{"compound": "crystalline MoAlC2/a-HfO2", "method": "ML-r2SCAN meta-GGA", "remark": "a learned potential made the glass", "unrelaxed interfacial separation energy per unit area [J/m^2]": 2.41}
{"compound": "V8Si15As", "space_group": "P4mm", "method": "ML-r2SCAN meta-GGA", "bulk modulus B0 [GPa]": 185}